Formula & Space group & Case & Method & Remark & Result \\
\hline
LaFeRh2 & P-1, No. 2 & - & ML-r2SCAN & - & elastic constant C44 33.9 GPa \\
Y3Cu3Sb4 & I-43d & O on Sb's site & ML-HSE06 & further charges may be stable & donor ionization energy (+/0) 0.28 eV \\